Surrogate-model predictions

Formula; Functional; Remark; W_sep [J/m2]
Lu(101̄1)/LaCu₂(101̄1); ML-r2SCAN+rVV10; -; 2.35
P42/ncm AuBr(001) on Cmc21 BaZnF4(010); ML-r2SCAN+rVV10; -; 0.21
SrHfO₃(101)/LaAsTe(001); ML-r2SCAN+rVV10; -; 1.41
WSi₂(001)/CeO₂(110); ML-r2SCAN+rVV10; this method failed a lab check: work of separation; 1.82
BaMoO₃(110)/In(101); ML-r2SCAN+rVV10; -; 0.73
P63/mcm Ti5Si3(0001) on P-3m1 Er2O2Se(0001); ML-r2SCAN+rVV10; this method failed a lab check: work of separation; 2
Nb₆C₅(110)/SrMg₂Bi₂(0001); ML-r2SCAN+rVV10; this method failed a lab check: work of separation; 2.02
Al₃Sc(111)/Ru-terminated RuSi(111) interface; ML-r2SCAN+rVV10; this method has passed no lab check, and failed one on pairs that react; 3.68